Q: What does ML-r²SCAN give for AlNi6La12 [Im-3, #204]?
A: The incompressibility is 39 GPa.

Q: What does ML-r²SCAN give for SnInIrCa [C2/m, #12]?
A: The incompressibility is 77 GPa.

Task: estimate the ML-r²SCAN result for Ca7MgGaGe2Pb [I41md, #109].
Answer: incompressibility 36 GPa

Q: What does ML-r²SCAN give for La2MgMn2Co14Mo2 [Cc]?
A: The incompressibility is 132 GPa.

Q: What does ML-r²SCAN give for ScSrB12 [P4/mmm, #123]?
A: The incompressibility is 167 GPa.

Task: estimate the ML-r²SCAN result for Ta14NbRh [Cmmm].
Answer: incompressibility 207 GPa

Task: estimate the ML-LDA result for Au4Li5 [P-3m1, #164].
Answer: incompressibility 68 GPa

Q: What does ML-r²SCAN give for WSn3Pb4O13 [R3m, #160]?
A: The incompressibility is 139 GPa.